Machine-learning estimates, not calculations

| compound | symmetry | case | method | result |
|---|---|---|---|---|
| β-Ga2O3 | - | single B atom replacing Ga adjacent to the Be_Ga substitutional defect | ML-predicted HSE06 | neutral-state association energy 0.19 eV |
| 2H-MoS2 | - | vacancy of Mo next to interstitial Na | surrogate HSE06 | neutral binding energy 2.04 eV |
| monoclinic ZrO2 | - | first-neighbour pair formed by the F-on-O substitution and an interstitial Cr atom | ML-predicted HSE06 | binding energy (attraction positive) for F_O(+1) + Cr_i(0) → F_O–Cr_i(+1) 0.1 eV |
| CuAu-type InGaAs2 | - | interstitial As next to interstitial Co, an ordered alloy | ML-estimated HSE06 | pair binding energy for a Fermi level at the valence band's top -0.09 eV |
| wurtzite ZnO | - | iron on the zinc site next to a sodium interstitial | ML-predicted HSE06 | binding energy of the complex formed via Fe_Zn(+1) + Na_i(+1) → Fe_Zn–Na_i(+2) -0.49 eV |
| 4H-SiC | - | P in place of one Si atom paired with Y in place of one Si atom | ML-HSE06 | binding energy associated with P_Si(+1) + Y_Si(-1) → P_Si–Y_Si(0) 0.6 eV |
| HfZrO4 | Pc | Ge on Zr's site next to Si on Hf's site, an ordered alloy | ML-HSE06 | binding energy when E_F lies at mid-gap 0.55 eV |
| zinc-blende InP | - | gallium replacing a phosphorus atom next to titanium substituting for indium | ML-estimated HSE06 | binding energy (positive if they attract) (Fermi level at mid-gap) 0.66 eV |
| zinc-blende ZnSe | F-43m | nearest-neighbour configuration of the O_Se substitutional defect and the Zn monovacancy | ML-predicted HSE06 | binding energy (positive if they attract) (O_Se(0) + v_Zn(-1) → O_Se–v_Zn(-1)) 0.47 eV |
| wurtzite GaN | P63mc | Ga on the N site next to a vacancy on the Ga site | ML-predicted HSE06 | defect-pair binding energy for Ga_N(0) + v_Ga(-1) → Ga_N–v_Ga(-1) 5.61 eV |
| wurtzite AlN | - | complex of Mo at an Al site and a H_i interstitial | ML-predicted HSE06 | energy gain upon Mo_Al(0) + H_i(-1) → Mo_Al–H_i(-1) 0.8 eV |
| InGaZnO4 | P2/m | Sc on the In sublattice paired with Zr on the In sublattice at nearest-neighbour distance, an ordered alloy | ML-HSE06 | energy released by the reaction Sc_In(0) + Zr_In(+1) → Sc_In–Zr_In(+1) 0.13 eV |